Machine-learning estimates, not calculations

o-HfO2 (Pca21), single Be interstitial and Y at a site normally held by Hf on neighbouring sites
functional: ML-estimated HSE06
remark: shallow levels aren't counted
ε(-1/-3) − E_V: 5.58 eV

4H-SiC, nearest-neighbour configuration of Fe at an interstitial site and Sc at a site normally held by Si
functional: ML-HSE06
remark: shallow levels aren't counted
transition level above valence band (+1/0): 0.91 eV